Surrogate-model predictions

formula & method & remark & interface separation energy [J m-2] \\
\hline
Li$_{3}$Sb(111) with a ScNi$_{2}$(111) overlayer & estimated r2SCAN+rVV10 & this method failed a lab check: work of separation & 1.68 \\
Fd-3m YNi2(110) on Pnma SrGd2O4(001) & estimated r2SCAN+rVV10 & this method failed a lab check: work of separation & 1.72 \\
C2/m NbTe2(10-1) on Ibam Ba2ZnBi2(010) & estimated r2SCAN+rVV10 & this method failed a lab check: work of separation & 0.57 \\
Nb(110) with a LaRh$_{2}$(100) overlayer & estimated r2SCAN+rVV10 & - & 3.86 \\
AgAlSe$_{2}$(110) with a RbLuO$_{2}$(0001) overlayer & estimated r2SCAN+rVV10 & - & 0.27 \\
NiMnSb(100) with a BaNbO$_{3}$(100) overlayer & estimated r2SCAN+rVV10 & - & 2.67 \\
Fm-3m ThN(111) on Fm-3m Mg2Ge(110) & estimated r2SCAN+rVV10 & this method failed a lab check: work of separation & 1.87 \\
hexagonal MoTe$_{2}$(0001) with a Fe$_{3}$C(010) overlayer & estimated r2SCAN+rVV10 & this method failed a lab check: work of separation & 1.21 \\
TaC(100) with a Hf(0001) overlayer & estimated r2SCAN+rVV10 & - & 3.63 \\
Ba$_{2}$ZrS$_{4}$(001) with a Mo(100) overlayer & estimated r2SCAN+rVV10 & this method failed a lab check: work of separation & 1.63 \\
Fd-3m LuIr2(111) on P-3m1 SiTe2(0001) & estimated r2SCAN+rVV10 & - & 2.32 \\
P21/c MoO2(100) on P63/mmc Be(10-10) & estimated r2SCAN+rVV10 & - & 2.23 \\